ML-r2SCAN predicts that InAu<sub>3</sub>Y (P-3c1) has an unscreened plasma frequency of 4.7 eV.
ML-r2SCAN gives HfMnMo<sub>2</sub> (P4<sub>2</sub>/mmc) an unscreened plasma frequency of 3.0 eV.
ML-r2SCAN predicts that Ir2AsO5 (Immm) has an unscreened plasma frequency of 3.4 eV.
ML-r2SCAN gives PdMg<sub>5</sub>Dy<sub>6</sub> (Cmmm) an unscreened plasma frequency of 2.9 eV.